Machine-learning estimates, not calculations

With ML-estimated hybrid DFT (HSE06), we obtain for the Ni$_\text{i}$–In$_\text{Hf}$ complex in HfO$_{2}$ [No. 29] (remark: shallow levels aren't counted) a transition level below conduction band (0/-1) of 2.63 eV.
Calculations on F on C's site next to Re on Si's site in 4H-SiC [P63mc] with ML-predicted hybrid DFT (HSE06) (remark: shallow levels aren't counted) yield a transition level below conduction band (+2/+1) of 2.03 eV.